Surrogate-model predictions

[estimated r2SCAN+rVV10] scandium trialuminide (110) [Pm-3m] deposited on tricalcium tungstate (10-1) [P21/c] (remark: this method failed a lab check: work of separation): work of separation = 1.91 J/m2
[estimated r2SCAN+rVV10] iron(II,III) oxide (100) [Fd-3m] deposited on iron monoboride (210) [Pnma]: work of separation = 1.91 J/m2